Estimated by a model fitted to DFT

Q: What does surrogate r2SCAN+rVV10 give for body-centered tetragonal In(001) on top of orthorhombic Cu₂SnTe₃(010)?
A: The interfacial work of separation is 0.66 J m⁻².

Q: What does surrogate r2SCAN+rVV10 give for Fm-3m NiSi2(111) on Fm-3m ScSe(100)?
A: The interfacial work of separation is 1.58 J m⁻².